Machine-learning estimates, not calculations

## zinc-blende SiGe, 1NN complex of the P_Ge substitutional defect with substitutional S on the Si site, an ordered alloy
ML-estimated HSE06 results
binding energy evaluated at mid-gap: 0.61 eV

## HfZrO4 (Pc), Sr_Hf substitutional defect as a nearest neighbour of the C-on-O substitution, an ordered alloy
ML-HSE06 results
binding energy (positive if they attract) (between neutral defects): 5.07 eV

## ZrO2 (P42/nmc), interstitial Ga atom in the +3 charge state, tetragonal
ML-predicted HSE06 results
kinetic barrier to long-range diffusion: 1.99 eV

## AlAs, Se in interstitial configuration in charge state 0, zinc-blende
estimated HSE06 results
migration energy: 1.22 eV

## hafnon, HfSiO4, single Sn atom replacing Hf as a nearest neighbour of the C interstitial
ML-estimated HSE06 results
binding energy of the -3 complex: 0.48 eV

## HfO2 (Pca21), nearest-neighbor pair of Sc substituting for Hf and Ni substituting for Hf
ML-HSE06 results
remark: shallow levels aren't counted
transition level above valence band (+1/0): 0.85 eV

## h-BN, nearest-neighbour pair of a single Mn interstitial and the Co interstitial
ML-HSE06 results
binding energy for Co_i(-1) + Mn_i(0) → Co_i–Mn_i(-1): 1.35 eV

## low quartz (SiO2), complex of calcium in place of one silicon atom and tin replacing a silicon atom
ML-estimated HSE06 results
pair binding energy (Ca_Si(-1) + Sn_Si(0) → Ca_Si–Sn_Si(-1)): 0.34 eV

## orthorhombic Si2N2O, +2 state of C substituting N and migrating via a N vacancy
ML-r2SCAN results
migration barrier: 3.88 eV

## ZnO (P63mc), N atom at an interstitial site, q = -1, wurtzite
ML-r2SCAN results
migration enthalpy: 1.56 eV

## α-Al2O3, Co interstitial with Sn substituting for Al as its nearest neighbour
surrogate HSE06 results
remark: shallow levels aren't counted
+4/+3 level below the conduction band minimum: 7.67 eV

## rhombohedral LaAlO3 (R-3c), In_La-P_La complex
ML-estimated HSE06 results
remark: shallow levels aren't counted
thermodynamic charge transition level (-2/-3) from the valence band: 4.91 eV

## wurtzite AlN, C-on-N substitution next to a single Sn atom replacing Al
ML-HSE06 results
binding energy in the neutral charge state: 4.42 eV

## bulk 2H-WS2, Ti on the W site paired with a Cl atom at an interstitial site
ML-estimated HSE06 results
binding energy for all-neutral constituents: 1.95 eV

## 3C-SiC (F-43m), Cl on the C sublattice paired with interstitial K at nearest-neighbour distance
ML-estimated HSE06 results
remark: shallow levels aren't counted
energy of the +3/+2 transition above the valence band top: 1.06 eV

## quartz-type GeO2, Y(i) in charge state +3
surrogate r2SCAN results
migration energy: 0.53 eV